Approximate values from a learned model

Crystal	Functional	Remark	Mean coordination number (MCN)
amorphous Cu-C-H-O (25 at.% C, 16 at.% H and 6 at.% O, balance Cu, mass density 1.994 g cm⁻³)	ML-r²SCAN+rVV10	a learned potential made the glass; the potential biases the coordination	5.6